Read every value below as a machine-learned estimate of what the stated method would give, not as a calculation or measurement. Some random noise has been added.

Within the ML-r2SCAN+rVV10 approximation, the relaxed work of adhesion for an overlayer of Sb(0001) on baddeleyite-type HfO2(-111) with a sheet density of 9.2e14 B atoms per cm² at the buried interface (remark: this method failed a lab check: a work of adhesion's change between two substrates) takes the value 0.61 J/m2.
The ML-r2SCAN+rVV10 interfacial work of separation (both surfaces relaxed, impurity retained by the one that binds it more strongly) for B-ended aluminium diboride-type ScB2(11-21) covered first with 6.4 Si atoms per square nanometre and then with Ru(0001) (remark: this method has passed no lab check, and failed one on pairs that react) is about 3.7 J/m2.
If you need the work of separation after relaxation for Pb(001) bonded to LiNbO3(11-20) (lithium niobate structure) with H at a coverage of 1 ML in between (remark: this method failed a lab check: a work of adhesion's change between two substrates), ML-r2SCAN+rVV10 gives about 0.4 J/m2.
Based on ML-r2SCAN+rVV10, the relaxed work of separation (impurity left on the energetically preferred surface) for the interface between Ir(111) and Pt-ended PtCoO2(0001) (delafossite structure) containing S at 0.43 monolayer coverage (remark: this method has passed no lab check, and failed one on pairs that react) is estimated at 2.3 J/m².
Method: ML-r2SCAN; property: relaxed adhesion energy (work per area to split the interface, minimized over which surface keeps the impurity); structure: Cu(111) deposited over O at an areal density of 9.7 nm^-2 on WSi2(001) (molybdenum disilicide structure) (remark: not checked against measurements); value: 0.83 J/m2.
Note that the ML-r2SCAN relaxed separation energy per unit area for SiO2(111) (α-cristobalite structure) coated with Sn(100), with 7.6e14 O atoms per square centimetre at the boundary (remark: not checked against measurements) is 0.5 J/m2.
For the Ag(111)/Ta-ended tungsten carbide-type TaN(10-11) boundary decorated with 10.7 atoms/nm² of C (remark: not checked against measurements), the work of separation at the ML-r2SCAN level of theory is 1.2 J/m².
Note that the ML-r2SCAN+rVV10 relaxed work of adhesion for matlockite-type LaOBr(001) coated with Ag(111), with a sheet density of 5.8e14 B atoms per cm² at the boundary (remark: this method failed a lab check: a work of adhesion's change between two substrates) is 0.4 J/m2.
In the ML-r2SCAN+rVV10 description of the Au(111)/YOF(0001) (rhombohedral oxyfluoride structure) junction incorporating Mg impurities at 2.0e14 cm⁻² (remark: this method failed a lab check: a work of adhesion's change between two substrates), the relaxed work of adhesion is 0.9 J/m2.
With ML-r2SCAN, the relaxed separation work (lower of the values for leaving the impurity on the film or on the substrate) for the TiN(001)/OsO2(110) (rutile structure) interface with 10.0 atoms/nm² of O (remark: not checked against measurements) is about 1.2 J/m².
The film-substrate work of separation (including relaxation, with the impurity remaining on the surface where it is more stable) for Cd(0001) bonded to SnO(001) (litharge structure) with F at 1/2 monolayer coverage in between (remark: this method failed a lab check: a work of adhesion's change between two substrates), according to ML-r2SCAN+rVV10, is 0.5 J/m².
At the ML-r2SCAN+rVV10 level, the relaxed separation work (lower of the values for leaving the impurity on the film or on the substrate) for Al-ended Ti2AlC(0001) (211 MAX structure) covered first with Mg at 0.86 monolayer coverage and then with Ca(111) (remark: this method has passed no lab check, and failed one on pairs that react) is about 1.4 J/m2.
